These notes report only estimates from a machine-learned model of what the named methods would give, not calculations or measurements. Some random noise has been added.

This section concerns Ga(010) bonded to TiSi(001) with 6.8 Si atoms per square nanometre in between (remark: this method has passed no lab check, and failed one on pairs that react), whose relaxed work of separation (impurity left on the energetically preferred surface) in ML-predicted r2SCAN+rVV10 is 1.7 J/m^2.
This section concerns TeO2(101) covered first with Mn at an areal density of 10.4 nm^-2 and then with Cu(111) (remark: not checked against measurements), whose work of adhesion (energy per area to part the interface into relaxed surfaces, leaving the impurity where the energy is lower) in ML-predicted DFT (r2SCAN) is about 1.5 J/m^2.
We report the ML-predicted r2SCAN+rVV10 relaxed work of adhesion for Tl(0001) on Al-terminated AlB2(0001) with 1.4e14 O atoms per square centimetre where the two meet (remark: this method has passed no lab check, and failed one on pairs that react) as about 1.02 J/m^2.
Going by ML-predicted r2SCAN+rVV10, the relaxed adhesion energy (work per area to split the interface, minimized over which surface keeps the impurity) for Ag(111) in contact with PtCoO2(01-12) across an interface containing F at an areal density of 5.8 nm^-2 (remark: this method has passed no lab check, and failed one on pairs that react) should be 1.7 J/m^2.
As for Y2SiO5(-111) coated with Ni(111), with an amount of Mg equivalent to 1/2 ML at the boundary (remark: not checked against measurements), the work of separation with ML-predicted DFT (r2SCAN) comes out at 1.17 J/m^2.
For Sn(100) deposited over H at a dose of 8.4e14 cm^-2 on tetragonal zirconia-structured ZrO2(001) (remark: this method failed a lab check: a work of adhesion's change between two substrates), the interfacial work of separation expected from ML-predicted r2SCAN+rVV10 is 0.32 J/m^2.
For the relaxed work of separation (impurity left on the energetically preferred surface) for Ru(0001) bonded to Zr-terminated ZrB2(0001) with Al at an areal density of 6.4 nm^-2 in between (remark: not checked against measurements), the ML-predicted DFT (r2SCAN) value is about 2.6 J/m^2.
